Machine-learning estimates for materials that may not exist (not simulated directly):

* Bi(01-12)/single-layer ZrS3 junction: ML-r2SCAN+rVV10 unrelaxed work of separation 0.33 J/m²
* Co(10-10)/single-layer HfSe2 junction: ML-r2SCAN+rVV10 unrelaxed work of separation 1.08 J/m²
* CuZn(110)/single-layer PdS2 junction: ML-r2SCAN+rVV10 unrelaxed work of separation 1.00 J/m²
* Sn(101)/single-layer PtSe2 junction: ML-r2SCAN+rVV10 unrelaxed work of separation 0.48 J/m²
* Bi(0001)/single-layer InSe junction: ML-r2SCAN+rVV10 unrelaxed work of separation 0.25 J/m²
* Os(10-10)/single-layer PtS2 junction: ML-r2SCAN+rVV10 unrelaxed work of separation 2.99 J/m²
* Mo(111)/single-layer InSe junction: ML-r2SCAN+rVV10 unrelaxed work of separation 4.24 J/m²
* Cu(100)/single-layer PtS2 junction: ML-r2SCAN+rVV10 unrelaxed work of separation 1.40 J/m²